Within ML-r2SCAN meta-GGA, cubic Hf2ZrTi2S8 (P4_332) is found to have a shear modulus of 43 GPa.
Sb(0001) bonded to Ni2Si(101) was studied in ML-r2SCAN+rVV10 (remark: this method failed a lab check), where its W_sep equals 1.4 J m⁻².
Within an ML model of a learned potential, amorphous gallium titanium lanthanum oxynitride (Ga0.39Ti0.38La0.23O0.845N0.563) is found to have a ρ of 5.0 g/cc.
the (10-14) rhombohedral Co2Be9B surface (R3m) was studied in ML-DFT (PBEsol), where its surface energy γ equals 2.7 J m⁻².
monoclinic Rb2CuAsO4 (P2_1/m) was studied in ML-r2SCAN meta-GGA, where its predicted energy band gap equals 2.2 eV.
monoclinic Y7Dy3O10Cl10 (Pm) was studied in ML-r2SCAN meta-GGA, where its shear modulus equals 34 GPa.
Ir and Pd on each other's sites in Be6Ir2Pd (P-3m1) (charge: 0) was studied in ML-r2SCAN meta-GGA, where its antisite pair formation energy (nearby sites) equals -0.1 eV.
Within ML-HSE06 hybrid DFT, C13H9MoO4 (P-1) is found to have a predicted energy band gap of 2.5 eV.